Estimates from a network trained on simulations for real and hypothetical materials (not simulated directly):

ML-r2SCAN with HSE06 band edges run on Ga2GeS (I-42d), V on Ga's site, in the growth that favours it most (remark: further charges may be stable) finished: formation energy for E_F in the middle of the band gap = 2.04 eV
an ML model of the study of a defect (r2SCAN, against HSE06's band edges, with one trapped carrier's self-interaction removed) run on H₂PbO₂ (C2/c), F dopant on an O site (remark: further charges may be stable) finished: defect formation energy at mid-gap under the most favorable growth conditions = 0.50 eV
ML-r2SCAN with HSE06 band edges run on aluminum sulfide (I4₁/amd), Si dopant on an Al site, optimal growth conditions for forming the defect (remark: further charges may be stable) finished: formation energy for E_F in the middle of the band gap = 0.51 eV
ML-r2SCAN with HSE06 band edges run on stannite copper magnesium tin selenide, Se vacancy, optimal growth conditions for forming the defect (remark: further charges may be stable) finished: formation energy for E_F in the middle of the band gap = 1.41 eV